Surrogate-model predictions

We ran ML-estimated r2SCAN+rVV10 on cubic PbS (100)/monoclinic XeF₃ (111̄) and found that its ideal work of separation (W_sep) is 1.2 J/m².

When P63/mcm Sc5Si3(10-10) on Fm-3m NaCl(110) is calculated with ML-estimated r2SCAN+rVV10 (remark: this method failed a lab check: work of separation), the ideal work of separation (W_sep) is 0.8 J/m².

When cubic LaSb (100)/monoclinic TiO (201̄) is calculated with ML-estimated r2SCAN+rVV10, the ideal work of separation (W_sep) is 1.2 J/m².

We ran ML-estimated r2SCAN+rVV10 on Pm-3m HoMg(100) on P42/nmc HfO2(100) (remark: this method failed a lab check: work of separation) and found that its ideal work of separation (W_sep) is 2 J/m².

We ran ML-estimated r2SCAN+rVV10 on cubic MgAg (100)/rhombohedral PdCoO₂ (011̄2) and found that its ideal work of separation (W_sep) is 2.4 J/m².

We ran ML-estimated r2SCAN+rVV10 on tetragonal W₅Si₃ (101)/tetragonal W₂B (211) and found that its ideal work of separation (W_sep) is 5.2 J/m².

When tetragonal Pd₄Se (100)/monoclinic ScAl₃N₄ (010) [wurtzite (11-20)] is calculated with ML-estimated r2SCAN+rVV10 (remark: this method failed a lab check: work of separation), the ideal work of separation (W_sep) is 2.5 J/m².

We ran ML-estimated r2SCAN+rVV10 on hexagonal Re (0001)/tetragonal Sr₃SiO₅ (110) (remark: this method failed a lab check: work of separation) and found that its ideal work of separation (W_sep) is 1.2 J/m².

When I41md NbP(101) on P21/c NdPO4(010) is calculated with ML-estimated r2SCAN+rVV10 (remark: this method failed a lab check: work of separation), the ideal work of separation (W_sep) is 0.8 J/m².

When F-43m CdSe(110) on I-42m Cu2CdGeTe4(110) is calculated with ML-estimated r2SCAN+rVV10, the ideal work of separation (W_sep) is 0.7 J/m².

We ran ML-estimated r2SCAN+rVV10 on orthorhombic SrNbO₃ (010)/cubic Ir (100) and found that its ideal work of separation (W_sep) is 3.3 J/m².

When hexagonal MoS₂ (0001)/orthorhombic Ca₂SnO₄ (010) is calculated with ML-estimated r2SCAN+rVV10, the ideal work of separation (W_sep) is 0.6 J/m².

We ran ML-estimated r2SCAN+rVV10 on hexagonal Ti₂AlC (0001)/tetragonal NbGa₃ (112) and found that its ideal work of separation (W_sep) is 4 J/m².

We ran ML-estimated r2SCAN+rVV10 on Fm-3m VH2(111) on Im-3m Nb(111) and found that its ideal work of separation (W_sep) is 3.2 J/m².

We ran ML-estimated r2SCAN+rVV10 on tetragonal Hf₂Si (101)/hexagonal Hf₃Al₃C₅ (0001) and found that its ideal work of separation (W_sep) is 2.8 J/m².

We ran ML-estimated r2SCAN+rVV10 on TiSi₂ (010) [Cmcm]/rhombohedral RbNdO₂ (101̄4) (remark: this method failed a lab check: work of separation) and found that its ideal work of separation (W_sep) is 1.1 J/m².

When monoclinic CuAl (112̄)/cubic Cr₃Si (110) is calculated with ML-estimated r2SCAN+rVV10, the ideal work of separation (W_sep) is 4.8 J/m².

When Pm-3m HfIr3(100) on P42/n Zr3Si(100) is calculated with ML-estimated r2SCAN+rVV10, the ideal work of separation (W_sep) is 5.6 J/m².

When the KCl (110) (rock salt type)–La (111) interface is calculated with ML-estimated r2SCAN+rVV10 (remark: this method failed a lab check: a work of adhesion's change between two substrates), the separation work is 0.7 J/m².

When Fd-3m LaRh2(110) on Fd-3m NdPt2(110) is calculated with ML-estimated r2SCAN+rVV10, the ideal work of separation (W_sep) is 3.9 J/m².

When orthorhombic Ca₂Ge (001)/monoclinic Ga₄GeO₈ (001) is calculated with ML-estimated r2SCAN+rVV10, the ideal work of separation (W_sep) is 1.7 J/m².

When hexagonal Er (0001)/hexagonal Hf₂S (0001) is calculated with ML-estimated r2SCAN+rVV10, the ideal work of separation (W_sep) is 3.4 J/m².

We ran ML-estimated r2SCAN+rVV10 on cubic YAg (110)/cubic Bi₂Ir₂O₇ (100) and found that its ideal work of separation (W_sep) is 4.1 J/m².

When Fm-3m Mg2Ge(111) on F-43m GaAs(110) is calculated with ML-estimated r2SCAN+rVV10, the ideal work of separation (W_sep) is 0.7 J/m².